Properties predicted by machine learning

| compound | space group | system | functional | E<sub>f</sub> [eV] |
|---|---|---|---|---|
| tetragonal Fe1 Mn1 Pd4 Rh2 | P4/mmm | neutral V<sub>Fe</sub> center, Fe-rich limit | ML-DFT-r2SCAN | 1.96 |
| tetragonal Cs1 K2 O4 Ta1 | I-42m | neutral V<sub>Cs</sub> center, Cs-rich limit | ML-DFT-r2SCAN | 4.65 |
| cubic Ni1 Zn3 | Pm-3n | neutral V<sub>Ni</sub> center, Ni-rich limit | ML-DFT-r2SCAN | 1.05 |
| trigonal Al4 Cd1 Te7 | P3<sub>1</sub> | neutral V<sub>Te</sub> center, Te-rich limit | ML-DFT-r2SCAN | 2.11 |
| Mg4CdS5 | R3m | neutral Mg vacancy, Mg-rich | ML-DFT-r2SCAN | 6.05 |
| monoclinic Cd1 Ge1 In1 Sb3 | P2<sub>1</sub> | neutral V<sub>Sb</sub> center, Sb-rich limit | ML-DFT-r2SCAN | 1.67 |
| monoclinic B5 Pt6 | P2<sub>1</sub>/m | neutral V<sub>Pt</sub> center, Pt-rich limit | ML-DFT-r2SCAN | 1.44 |
| rhombohedral La2 N2 Sc1 | R-3m | neutral V<sub>N</sub> center, N-rich limit | ML-r2SCAN+rVV10 | 4.25 |
| tetragonal Ba2 Mo1 Ni1 O6 | I4/m | neutral V<sub>Ni</sub> center, Ni-rich limit | ML-r2SCAN+U | 4.46 |
| MgSc2O4 | Pnma | neutral Sc vacancy, Sc-rich | ML-DFT-r2SCAN | 13.46 |
| hexagonal Ag1 Al1 Cu8 Mn1 Pd1 | P-62m | neutral V<sub>Pd</sub> center, Pd-rich limit | ML-DFT-r2SCAN | 1.79 |
| Nb2CZn | P63/mmc | neutral Zn vacancy, Zn-rich | ML-DFT-r2SCAN | 2.15 |
| monoclinic Co3 Fe1 Mg1 O8 | C2/m | neutral V<sub>O</sub> center, O-rich limit | ML-r2SCAN+U | 2.33 |
| orthorhombic Au4 Ga4 Sr3 | Immm | neutral V<sub>Au</sub> center, Au-rich limit | ML-DFT-r2SCAN | 1.36 |
| triclinic I18 Li6 O1 Zr6 | P1 | neutral V<sub>Zr</sub> center, Zr-rich limit | ML-DFT-r2SCAN | 1.33 |
| tetragonal Cd11 S16 Sr1 Zn4 | I-42m | neutral V<sub>S</sub> center, S-rich limit | ML-DFT-r2SCAN | 2.88 |